Neural-network predictions for real and hypothetical materials.

Within ML-r²SCAN with HSE06 band edges, Ge substituting for P (Ge_P) in trigonal AlSiP [P3m1, no. 156] (remark: further charges may be stable) is found to have a (0/-1) level relative to the valence band maximum of 0.50 eV. La (111) on top of Cu2O (111) (cuprite structure) was studied in ML-r²SCAN+rVV10 with HSE06 band edges, where its Schottky barrier to the conduction band equals 0.69 eV.